Specification: ML-estimated band gap of Fe1.7Ti0.3O3 (space group R-3, #148), 1.76 eV
Specification: ML-estimated band gap of K3O6Sr2 (space group R-3, #148), 4.10 eV